Surrogate-model predictions

According to surrogate HSE06, a complex of hafnium on the indium site and an indium vacancy in bixbyite In2O3 has a binding energy (attraction positive) for Hf_In(+1) + v_In(0) → Hf_In–v_In(+1) of 0.49 eV.